Neural-network predictions for materials that may not exist:

At the ML-r2SCAN meta-GGA level, BaMg2As2 (I4/mmm, No. 139) shows an elastic stiffness C11 of 94 GPa. According to ML-r²SCAN+rVV10 with HSE06 band edges, a F-on-S substitution (F_S) in RbScS2 (R-3m, No. 166) (in the growth regime where the defect forms most readily) (remark: further charges may be stable) has a defect formation energy at the valence band maximum (q = 0) of 1.2 eV. According to ML-r2SCAN meta-GGA, Li6US6 (R-3m, No. 166) has an ab-plane hole mass of 1.3 m₀. According to ML-r2SCAN meta-GGA, Ru6MnSn5 (Cmmm, No. 65) has a transport spin polarization of 0 %. At the ML-r2SCAN meta-GGA level, Sr2PtIrTi4 (P4/mmm, No. 123) shows an ε″ (interband, 0.5 eV) of 40. At the ML-r²SCAN+rVV10 and r²SCAN level, K4MgIn3BiAs12 (P1) shows a highest infrared intensity among the vibrational modes of 310 km/mol. According to ML-r2SCAN meta-GGA, KUS3 (Pnma) has an effective mass of the electron polaron of 3.9 m₀. According to ML-GGA-PBEsol, W3Co3B2Sb (P4_2/mcm, No. 132) has a magnetization of 0.02 T. According to ML-r2SCAN meta-GGA, Ba7Ga32SnO56 (C2, No. 5) has an elastic stiffness C33 of 160 GPa. According to ML-r²SCAN shifted to the HSE06 gap, MgHgO2 (R3m, No. 160) has a long-wavelength refractive index of 2.1. At the ML-r2SCAN meta-GGA level, TaAu5 (Cmmm, No. 65) shows a Young's modulus of 91 GPa. At the ML-r²SCAN+rVV10 and r²SCAN level, Ag2GeS2Se (Cmc2_1, No. 36) shows a hydrostatic d coefficient magnitude of 2.0 pC/N.